Machine-learning estimates, not calculations

* YSb(100) on top of Cu2HgSiTe4(001): ML-estimated r2SCAN+rVV10 (remark: this method failed a lab check: work of separation) W_sep 1.04 J/m²
* InS(100) on top of AlAs(110): ML-estimated r2SCAN+rVV10 W_sep 0.99 J/m²
* P63/mmc Hf(0001) on F-43m BP(111)A: ML-estimated r2SCAN+rVV10 (remark: this method failed a lab check: work of separation) W_sep 5.08 J/m²
* HfN(100) on top of Ru5Si3(010): ML-estimated r2SCAN+rVV10 W_sep 3.41 J/m²
* Zr(10-10) on top of Ti(10-10): ML-estimated r2SCAN+rVV10 W_sep 3.82 J/m²
* ZrB12(111) on top of Tc(10-11): ML-estimated r2SCAN+rVV10 W_sep 6.08 J/m²
* HfSi(001) on top of hexagonal ZnS(0001)A [4H polytype]: ML-estimated r2SCAN+rVV10 (remark: this method failed a lab check: work of separation) W_sep 1.62 J/m²
* Pb(111) on a MoO2(−101) substrate: ML-estimated r2SCAN+rVV10 (remark: this method has passed no lab check, and failed one on pairs that react) W_sep 0.57 J/m²
* P63/mmc Hf(10-10) on Cmc21 WP2(021): ML-estimated r2SCAN+rVV10 W_sep 4.89 J/m²
* Fe4N(100) on top of CrB(111): ML-estimated r2SCAN+rVV10 W_sep 5.02 J/m²
* Ti5Te4(110) on top of TiO2(100) (P4_2/mnm): ML-estimated r2SCAN+rVV10 (remark: this method failed a lab check: work of separation) W_sep 0.67 J/m²
* β-W(100) on top of BaNbO3(100): ML-estimated r2SCAN+rVV10 W_sep 2.93 J/m²
* Ba3SnO(110) on top of Cu2CdGeTe4(110): ML-estimated r2SCAN+rVV10 (remark: this method failed a lab check: work of separation) W_sep 1.36 J/m²
* I41/amd WB(001) on I4/mmm Sr4As2O(001): ML-estimated r2SCAN+rVV10 (remark: this method failed a lab check: work of separation) W_sep 1.08 J/m²
* MoN(10-10) on top of BaZrO3(110): ML-estimated r2SCAN+rVV10 (remark: this method failed a lab check: work of separation) W_sep 1.74 J/m²
* Cr3C2(001) on top of V2GaC(10-10): ML-estimated r2SCAN+rVV10 W_sep 3.29 J/m²
* Nb2O5(100) on top of K2Se(111): ML-estimated r2SCAN+rVV10 W_sep 0.39 J/m²
* ScAl3(111) on top of TaO2(101): ML-estimated r2SCAN+rVV10 W_sep 2.38 J/m²
* Pd(111) on top of tetragonal ZrO2(101): ML-estimated r2SCAN+rVV10 (remark: this method failed a lab check: work of separation) W_sep 1.4 J/m²
* Ac(100) on top of YNiBi(100): ML-estimated r2SCAN+rVV10 (remark: this method failed a lab check: work of separation) W_sep 1.79 J/m²
* P63/mmc AuSn(0001) on I4/m Hf5Te4(110): ML-estimated r2SCAN+rVV10 W_sep 1.36 J/m²
* PbSb2O6(10-12) on top of SiS2(010): ML-estimated r2SCAN+rVV10 W_sep 0.32 J/m²
* Pm-3m ScRh3(100) on F-43m GaAs(100): ML-estimated r2SCAN+rVV10 (remark: this method failed a lab check: work of separation) W_sep 3.67 J/m²
* Cmcm AgCuS(001) on P-3m1 Ag2BaS2(0001): ML-estimated r2SCAN+rVV10 W_sep 0.87 J/m²